Predictions of a model fitted to DFT for real and hypothetical materials

Task: estimate the ML-DFT-HSE06 result for ZnRb3Cl5 (space group I4/mcm, #140).
Answer: predicted band gap 5.78 eV

Q: What does ML-DFT-HSE06 give for Ba3CaMg4F16 (space group Cm)?
A: The predicted band gap is 9.16 eV.

Task: estimate the ML-GW (G0W0@r2SCAN) result for ScNaO2 (space group R-3m, #166).
Answer: predicted band gap 6.85 eV

Q: What does ML-DFT-HSE06 give for Al2CuSiTe6 (space group P21, #4)?
A: The predicted band gap is 0.00 eV.

Task: estimate the ML-HSEsol result for Al3ZnAs3Te (space group Pmn21, #31).
Answer: predicted band gap 2.17 eV

Task: estimate the ML-DFT-HSE06 result for MnCs2As2Se6 (space group P21/c, #14).
Answer: predicted band gap 2.24 eV

Q: What does ML-DFT-HSE06 give for NbYSm6Sb2O18 (space group P-31m, #162) (remark: 4f levels left out)?
A: The predicted band gap is 4.63 eV.

Task: estimate the ML-DFT-HSE06 result for GaCd2LiS4 (space group R32, #155).
Answer: predicted band gap 2.94 eV

Q: What does ML-DFT-HSE06 give for Re2Cr3ZnGe8 (space group R-3m, #166)?
A: The predicted band gap is 0.00 eV.

Task: estimate the ML-DFT-HSE06 result for Pu3SrK4O12 (space group Im-3m, #229).
Answer: predicted band gap 2.05 eV

Task: estimate the ML-DFT-HSE06 result for RhAl2Ni8 (space group C2/m, #12).
Answer: predicted band gap 0.00 eV

Q: What does ML-DFT-HSE06 give for C10H16Ag2I4N4 (space group P-1)?
A: The predicted band gap is 3.69 eV.

Task: estimate the ML-DFT-HSE06 result for CoPbMnF6 (space group P-31c, #163).
Answer: predicted band gap 4.76 eV

Q: What does ML-DFT-HSE06 give for Dy5B3O12 (space group Ia-3d, #230) (remark: 4f levels left out)?
A: The predicted band gap is 5.74 eV.

Q: What does ML-DFT-HSE06 give for La6Ge2SiSe3 (space group C2/m, #12)?
A: The predicted band gap is 0.00 eV.

Q: What does ML-HSE06+D3 give for N3Se3F3 (space group R-3)?
A: The predicted band gap is 4.20 eV.

Task: estimate the ML-DD-r2SCANH with spin-orbit coupling result for SnIn2MgAs4 (space group I-42m, #121).
Answer: predicted band gap 0.89 eV

Task: estimate the ML-DFT-HSE06 result for PaThYAs4 (space group I212121, #24).
Answer: predicted band gap 0.34 eV

Q: What does ML-DFT-HSE06 give for LaAlTeO6 (space group P312)?
A: The predicted band gap is 5.54 eV.

Task: estimate the ML-DFT-HSE06 result for RbSr2O(ClO2) (space group I4cm).
Answer: predicted band gap 4.20 eV

Task: estimate the ML-DFT-HSE06 result for VOsCO6 (space group P-31c, #163).
Answer: predicted band gap 0.78 eV

Q: What does ML-DFT-HSE06 give for AgSc2LiRb4P4 (space group P-42m, #111)?
A: The predicted band gap is 2.04 eV.

Q: What does ML-G0W0 with spin-orbit coupling give for TiHf3Pb4O12 (space group Cc, #9)?
A: The predicted band gap is 4.12 eV.

Q: What does ML-DFT-HSE06 give for RuFeKO5 (space group C2/c, #15)?
A: The predicted band gap is 1.04 eV.

Task: estimate the ML-DFT-HSE06 result for braunite (Mn7SiO12).
Answer: predicted band gap 1.40 eV

Task: estimate the ML-DFT-HSE06 result for Ir6Al4LaSr (space group P-1, #2).
Answer: predicted band gap 0.00 eV

Task: estimate the ML-DFT-HSE06 result for In4CdP4Se (space group R3m, #160).
Answer: predicted band gap 1.30 eV

Task: estimate the ML-DD-RSH-CAM with spin-orbit coupling result for Sn2ZnBr6 (space group Cm, #8).
Answer: predicted band gap 3.93 eV

Task: estimate the ML-DFT-HSE06 result for TiNaKF6 (space group P63/mmc, #194).
Answer: predicted band gap 7.15 eV

Q: What does ML-DFT-HSE06 give for BiSb3Te6 (space group P21/m)?
A: The predicted band gap is 0.57 eV.

Task: estimate the ML-DFT-HSE06 result for Cs3RbLi2(PO4)2 (space group P21/m).
Answer: predicted band gap 6.31 eV

Q: What does ML-G0W0 with spin-orbit coupling give for Cd2Mg6CaSr3Sb8 (space group P-1, #2)?
A: The predicted band gap is 1.33 eV.